P4/nmm CaHBr(001) on P63/mmc LaSeF(0001) by ML-r²SCAN+rVV10 with HSE06 band edges → valence offset (film less substrate) -2.60 eV
ReIrGe2 (P21) by ML-r2SCAN meta-GGA → formation energy -0.01 eV/atom
lithium azide (R-3m) by ML-r2SCAN meta-GGA → static dielectric constant 7.9
Ta2C(01-11) [P-3m1] on WC(10-10) [P-6m2], coincidence cell 3 by ML-r²SCAN+rVV10 (remark: this method failed a lab check) → work of separation 4.63 J/m²
Sb (R-3m), dilute Ag solute by ML-r²SCAN+rVV10 → heat of solution from its element 0.87 eV
non-crystalline Si10Sb30Se53S7 (at.%) by ML-r²SCAN+rVV10 (remark: a learned potential made the glass) → Young's modulus 16.7 GPa
amorphous Co90Ta10 by ML-r2SCAN meta-GGA (remark: a learned potential made the glass) → density 10.21 g/cm³
ScIn3 on Si(111), with segregated N by ML-r²SCAN with HSE06 band edges (remark: this method failed a lab check) → electron barrier 0.29 eV
Li3CrF6 (P2_1/c) by ML-r2SCAN meta-GGA → bulk modulus 64 GPa
non-crystalline Ga24Ta21Te16Se39 (at.%) by ML-r²SCAN+rVV10 (remark: a learned potential made the glass) → formation energy -0.56 eV/atom
LaMnCrO6 (P-31c) by ML-HSE06 hybrid DFT → estimated band gap 1.84 eV
Ga2Sn2BAsO8 (Pnma), calculated at 300 K by ML-r2SCAN meta-GGA → isotopically pure lattice thermal conductivity 1.92 W/(m K)
ZrGe2O (C2/c), (130) facet by ML-RPBE → adsorption energy of H by RPBE -0.17 eV
Ni6PdCu5 (Immm), (110) surface by ML-r2SCAN meta-GGA → work function 4.72 eV
In2WN4 (Pmma) by ML-r2SCAN meta-GGA → estimated band gap 1.23 eV
C15H17BrO3S (P-1), neutral O vacancy, O-rich limit by ML-HSE06 hybrid DFT → formation energy 2.05 eV